These calculated values have been blurred a little, so none is exact.

The value we adopt for the approximate r2SCAN meta-GGA energy to transfer the dopant from the In0.5Ga0.5As interior to the interface of B substituting for Ga or In at the In0.5Ga0.5As/InP(001) interface (incorporated dose: 0.72x10^14 at/cm2) is -0.3 eV.
Result for a vertical WSeS/ZrS2 heterostructure of monolayers, approximate r2SCAN+rVV10 with HSE06 band edges level, conduction band offset ΔEc (positive if lower in ZrS2): 0.89 eV.
The short answer is that the approximate HSE06 + spin-orbit coupling valence band offset ΔEv (positive if lower in ZnSe0.6875Te0.3125) for ZnMgS (Zn fraction 0.375)/ZnSeTe (Te fraction 0.3125), coherently strained to (001)-oriented GaAs is -1.7 eV.
With exchange and correlation described by approximate HSE06 hybrid DFT, the metastable (2-/3-) thermodynamic transition level above the valence band edge for N_i in wurtzite AlN is 4.11 eV.
We consider the F_O-F_O associate in rutile SnO2 (P42/mnm), for which the approximate r2SCAN meta-GGA lowest energy found relative to the nearest-neighbour configuration for defects 4.12 Å apart in charge state +2 is 0.23 eV.
We consider the La_Zr-Sc_Hf associate in monoclinic HfZrO4 (Pc, ordered arrangement of the alloy atoms), for which the approximate HSE06 hybrid DFT Eb for La_Zr^0 + Sc_Hf^0 → (La_Zr–Sc_Hf)^0 (positive = bound) is about 1.30 eV.
[approximate HSE06 hybrid DFT] The (-/2-) thermodynamic transition level below the conduction band edge for the Si_B-V_B associate in zinc blende BAs is about 1.4 eV.
Our approximate HSE06 hybrid DFT estimate of the Eb for neutral pair from neutral constituents (positive = bound) for the Ca_Ga-Cl_O associate in beta-Ga2O3 is 3.50 eV.
For diffusion of interstitial K in rhombohedral YOF (q=+1), approximate r2SCAN meta-GGA gives the E_mig within the (0 0 1) plane as about 2.45 eV.
